Surrogate-model predictions

Task: estimate the ML-predicted HSE result for a nearest-neighbor C_O–Sc_Al pair in corundum (Al2O3).
Answer: Eb (C_O^2- + Sc_Al^0 → (C_O–Sc_Al)^2-, energy released on pairing) 0.58 eV

Q: What does ML-estimated HSE give for a nearest-neighbor In_B–Sn_B pair in cubic BAs (F-43m, cubic)?
A: The Eb (Fermi level in the middle of the gap, energy released on pairing) is -0.36 eV.